Formula	Method	Remark	Electron barrier [eV]
HfGe on 6H-SiC(0001)	ML-r2SCAN with HSE06 band edges	this method failed a lab check	0.9